Compound; Functional; Remark; W_sep [J/m^2]
P3121 Te(10-10) on P-3m1 BaMg2As2(10-11); ML-r2SCAN+rVV10; this method failed a lab check; 0.49
Pd(110)/TaAs2(10-1), fit 4; ML-r2SCAN+rVV10; this method failed a lab check; 2.95
Lu2O3(110)/V3S(101); ML-r2SCAN+rVV10; this method failed a lab check; 2.17
F-43m ZnTe(110) on Fm-3m NaI(110); ML-r2SCAN+rVV10; this method failed a lab check; 0.36
HgCdTe2(100) [zincblende (110)]/NdGa2(0001); ML-r2SCAN+rVV10; this method failed a lab check; 2.06
rhombohedral Ga2O3(01-12)/CaCN2(01-12); ML-r2SCAN+rVV10; this method failed a lab check; 1.14
Cmme Pb2OClF(010) on Fd-3m ZrMo2(111); ML-r2SCAN+rVV10; this method failed a lab check; 1.74
Ti3AlN(100)/BiSe2(10-1); ML-r2SCAN+rVV10; this method failed a lab check; 2.70
RuB2(001)/CaWO4(001); ML-r2SCAN+rVV10; this method failed a lab check; 1.10
Pnnm FeAs2(101) on C2/m Al2O3(100); ML-r2SCAN+rVV10; this method failed a lab check; 0.50
I4/mmm Ba4Sb2O(101) on Pbcn Mo2C(010); ML-r2SCAN+rVV10; this method failed a lab check; 1.85
PtSn(10-11)/CaPtF6(11-20), fit 2; ML-r2SCAN+rVV10; this method failed a lab check; 0.94
Pd7Se2(100)/triclinic HfZrO4(001) [baddeleyite (001)]; ML-r2SCAN+rVV10; this method failed a lab check; 1.16
P-6m2 WC(10-10) on P63/mmc MoTe2(0001); ML-r2SCAN+rVV10; this method failed a lab check; 0.51
ZnV2O6(10-1)/AgGaSe2(101); ML-r2SCAN+rVV10; this method failed a lab check; 0.44
Cu2MgSiSe4(110)/WSi2(110); ML-r2SCAN+rVV10; this method failed a lab check; 1.14
TaIrTe4(001)/Co3O4(100); ML-r2SCAN+rVV10; this method failed a lab check; 0.76
KPrO2(0001)/Bi2Se3(0001); ML-r2SCAN+rVV10; this method failed a lab check; 0.29
TiAl(001)/TaB2(10-11); ML-r2SCAN+rVV10; this method failed a lab check; 4.74
PrMg(100)/Co2MnSi(111); ML-r2SCAN+rVV10; this method failed a lab check; 3.28
TmTl(110)/La2BiO2(103); ML-r2SCAN+rVV10; this method failed a lab check; 1.46
NdSb(100)/RbTmO2(0001); ML-r2SCAN+rVV10; this method failed a lab check; 0.28
Th2N2Te(101)/YSi(001), fit 4; ML-r2SCAN+rVV10; this method failed a lab check; 1.28
LuNbO4(22-1)/Nb2AlC(0001); ML-r2SCAN+rVV10; this method failed a lab check; 2.74
AlNbO4(001)/PbS(110), fit 3; ML-r2SCAN+rVV10; this method failed a lab check; 0.42
tetragonal ZrO2(100)/SnO2(100); ML-r2SCAN+rVV10; this method failed a lab check; 1.34
Pm-3m ScAl3(111) on P-4m2 CdZnTe2(100) [zincblende (110)]; ML-r2SCAN+rVV10; this method failed a lab check; 0.88
MoB2(01-12)/Ge(110), fit 2; ML-r2SCAN+rVV10; this method failed a lab check; 2.62
Hf2N2S(01-11)/WC(10-10); ML-r2SCAN+rVV10; this method failed a lab check; 1.80
ErAs(100)/Sr2In2O5(100); ML-r2SCAN+rVV10; this method failed a lab check; 1.91
Y5Ge3(0001)/AlP(111)A; ML-r2SCAN+rVV10; this method failed a lab check; 2.25
Nb3B4(001)/NbRh3(110); ML-r2SCAN+rVV10; this method failed a lab check; 5.15